Si0.57Hf0.43O2 glass by ML-DFT-r2SCAN (remark: a learned potential made the glass) → static relative permittivity 8.0
amorphous Ag11Ge15Si12S62 by ML-DFT-r2SCAN (remark: a learned potential made the glass) → static relative permittivity 8.6
Bi2O3-BaO glass (44.9 mol% Bi2O3, balance BaO) by ML-DFT-r2SCAN (remark: a learned potential made the glass) → static relative permittivity 17.0
amorphous Lu oxynitride with 26% N by ML-DFT-r2SCAN (remark: a learned potential made the glass) → static relative permittivity 17.4
amorphous La94Sc6 oxide by ML-DFT-r2SCAN (remark: a learned potential made the glass) → static relative permittivity 26.3
amorphous Si54Fe46 oxynitride with 25% N by ML-DFT-r2SCAN (remark: a learned potential made the glass) → static relative permittivity 8.5
Zr0.79Bi0.21O1.895 glass by ML-DFT-r2SCAN (remark: a learned potential made the glass) → static relative permittivity 25.3
Ge35Se31Si34 glass by ML-DFT-r2SCAN (remark: a learned potential made the glass) → static relative permittivity 14.6
amorphous W66Ni34 oxynitride with 64% N by ML-DFT-r2SCAN (remark: a learned potential made the glass) → static relative permittivity 18.6
amorphous Si60Pb40 oxide by ML-DFT-r2SCAN (remark: a learned potential made the glass) → static relative permittivity 9.8
Ge7Sb11Se70Te12 glass by ML-DFT-r2SCAN (remark: a learned potential made the glass) → static relative permittivity 15.7
Si0.72Hf0.15Ti0.13O2 glass by ML-DFT-r2SCAN (remark: a learned potential made the glass) → static relative permittivity 5.97